Estimates, from a fitted model

ML-estimated thermal conductivity [W/mK]:
LaO2 | 6.0
Mg0.99Fe0.01Cl2 | 4.3
Cs2Pd3O4 | 2.7
SnV4Se8 (space group F-43m) | 1.6
Nb2NiO5 | 2.6
Ni3NbO3.9Se0.1 | 5.7
Sr6Ni25S27 | 2.8
Cu3NbS3.22Se0.78 | 2.9
V3Ge2Te6 | 1.4
Rb3Ga7Te12 | 1.0
Na3Al5Cd2Te11 | 0.78
Sc1.42Yb0.58Si2O7 | 5.1
MgH2Se2 | 3.6
Ho2Al3As5 | 4.4
LiSc6Sb3Te8 | 1.2
Hf3Ru3Bi4 | 2.3
Y0.995La0.005VO4 | 10
Co3Lu3Sb4 | 3.5
CeOInSe2 | 1.1
GaCoSbAs | 18
C0.99N0.01Br4 | 1.2
Cd2NiS4 | 1.6
Li3AsCNiO7 | 2.1
P3Pd4 | 15
Ba2Ni2Fe12O22 | 4.6
AgBr0.9I0.1 | 0.43
EuBi2Be2 | 6.1
Ga1.25Cu0.75Se2.5 | 3.4
WS1.84O0.16 | 48
RbFeBiS3 | 1.0
InAl4Se4Te5 | 0.9
Ga2S5 | 2.3